Estimated by a model fitted to DFT

## P4₂/mnm RuO₂(110) on top of Pm3̄m SmRh(100)
estimated r2SCAN+rVV10 results
work of interfacial separation: 4.5 J/m2

## Cmcm NiB(111) on Im-3m Mo(110)
estimated r2SCAN+rVV10 results
work of interfacial separation: 4.9 J/m2

## Fm3̄m Yb(110) on top of F4̄3m CuCl(110)
estimated r2SCAN+rVV10 results
remark: this method failed a lab check: work of separation
work of interfacial separation: 2.2 J/m2

## Fm3̄m NaCl(100) on top of Fm3̄m NdN(100)
estimated r2SCAN+rVV10 results
work of interfacial separation: 0.4 J/m2

## Pm3̄m Ni₃Ge(111) on top of P6₃/mmc Li₃P(0001)
estimated r2SCAN+rVV10 results
remark: this method failed a lab check: work of separation
work of interfacial separation: 1.3 J/m2

## P4₂/mnm Ti₂N(110) on top of P3̄m1 SrMg₂N₂(0001)
estimated r2SCAN+rVV10 results
remark: this method failed a lab check: work of separation
work of interfacial separation: 2.7 J/m2

## Cmcm SnSe(010) on top of I4/mmm Ba₂SnO₄(001)
estimated r2SCAN+rVV10 results
work of interfacial separation: 0.7 J/m2

## Cmc2₁ BaZnF₄(010) on top of P2₁/m ZrS₃(001)
estimated r2SCAN+rVV10 results
work of interfacial separation: 0.2 J/m2